At the ML-r²SCAN level, the Al$_2$O$_3$/largely disordered W$_3$Lu interface (remark: a learned potential made the glass) shows an unrelaxed work of separation of 3.92 J m-2.
At the ML-r²SCAN level, the ZrO$_2$/Zn$_3$Os interface (remark: a learned potential made the glass) shows an unrelaxed work of separation of 1.14 J m-2.
At the ML-r²SCAN level, Ni3Au on amorphous SiO2 (remark: a learned potential made the glass) shows an unrelaxed work of separation of 0.29 J m-2.
According to ML-r²SCAN, the Al$_2$O$_3$/NiSi interface, interfacial oxygen 4.5 nm⁻² (remark: a learned potential made the glass) has an unrelaxed work of separation of 2.71 J m-2.
At the ML-r²SCAN level, the Al$_2$O$_3$/crystalline VWN$_2$ interface (remark: a learned potential made the glass) shows an unrelaxed work of separation of 1.59 J m-2.
According to ML-r²SCAN, the Al$_2$O$_3$/crystalline Zr$_3$HfN$_4$ interface (remark: a learned potential made the glass) has an unrelaxed work of separation of 1.28 J m-2.
According to ML-r²SCAN, the ZrO$_2$/PtCr interface (remark: a learned potential made the glass) has an unrelaxed work of separation of 2.63 J m-2.
According to ML-r²SCAN, the ZrO$_2$/Be$_3$Nb interface (remark: a learned potential made the glass) has an unrelaxed work of separation of 3.36 J m-2.
At the ML-r²SCAN level, the Al$_2$O$_3$/crystalline W$_3$Au interface (remark: a learned potential made the glass) shows an unrelaxed work of separation of 2.24 J m-2.
According to ML-r²SCAN, crystalline NbTaC2 on amorphous ZrO2 with 7 O/nm² between them (remark: a learned potential made the glass) has an unrelaxed work of separation of 2.86 J m-2.
According to ML-r²SCAN, the Al$_2$O$_3$/PtTa interface (remark: a learned potential made the glass) has an unrelaxed work of separation of 2.43 J m-2.
At the ML-r²SCAN level, the HfSiO$_4$/Ru$_3$Zr interface (remark: a learned potential made the glass) shows an unrelaxed work of separation of 1.88 J m-2.